Values estimated by a neural network for materials that may not exist (not simulated directly)

Formula, Space group, Theory, Remark, top zone-centre optical mode [cm⁻¹]
Zn4TcTe3S3, #78, ML-r2SCAN+rVV10, without LO-TO splitting, 349
Ba3Sr9Sb6As2O32, #166, ML-r2SCAN, without LO-TO splitting, 794
La2AgBiSe3S2, #2, ML-r2SCAN+rVV10, without LO-TO splitting, 267
KAgO, #139, ML-r2SCAN, without LO-TO splitting, 511
Mg2BeO3, #71, ML-r2SCAN0, without LO-TO splitting, 761
K2Be2Si8O19, C2, ML-r2SCAN, without LO-TO splitting, 1221
Zn2AlSbTe2, Cc, ML-r2SCAN+rVV10, without LO-TO splitting, 330
ZnMnGe2O6, #146, ML-r2SCAN+U, without LO-TO splitting, 703
KMnTe4, #2, ML-r2SCAN+rVV10, without LO-TO splitting, 219
Cu2Fe3V3O12, #15, ML-r2SCAN+U, without LO-TO splitting, 824
Ba2BiNbO6, #111, ML-r2SCAN, without LO-TO splitting, 740
Eu3O(CO3)F, #57, ML-r2SCAN+rVV10, without LO-TO splitting, 1552
Ba2TaIrO6, #2, ML-PBEsol+U, without LO-TO splitting, 808
Lu3Al2As5, #5, ML-HSEsol, without LO-TO splitting, 350
ZrTeS4, #179, ML-r2SCAN+rVV10, without LO-TO splitting, 351
Ruddlesden-Popper Rb3Cd2Cl7, -, ML-r2SCAN+rVV10, without LO-TO splitting, 276
löllingite (FeAs2), -, ML-r2SCAN, without LO-TO splitting, 338
Ba2Mg(BO3)2, #68, ML-r2SCAN0, without LO-TO splitting, 1325
MgRh2RuO6, #146, ML-r2SCAN, without LO-TO splitting, 640
AgNiRhF6, #15, ML-r2SCAN+U, without LO-TO splitting, 524
Bi4B6S6O9, #2, ML-r2SCAN0, without LO-TO splitting, 1598
Mg19Sb13, #10, ML-r2SCAN+rVV10, without LO-TO splitting, 301
SrZrAs2, #166, ML-r2SCAN, without LO-TO splitting, 225
La2SnSe4, #12, ML-r2SCAN+rVV10, without LO-TO splitting, 181
CaZnSiS4, P31, ML-r2SCAN+rVV10, without LO-TO splitting, 568
Ba2ScNbO6, #146, ML-r2SCAN, without LO-TO splitting, 788
Y3NbO7, #4, ML-HSE06, without LO-TO splitting, 851
Pb2Sb2O7, C2221, ML-HSE06, without LO-TO splitting, 781
MgCo6P4, #187, ML-r2SCAN, without LO-TO splitting, 456
Ba(PF6)2, P-4m2, ML-r2SCAN+rVV10, without LO-TO splitting, 904
LiMnVF6, #102, ML-r2SCAN+U, without LO-TO splitting, 584
BeCdSi2P4, #82, ML-r2SCAN, without LO-TO splitting, 540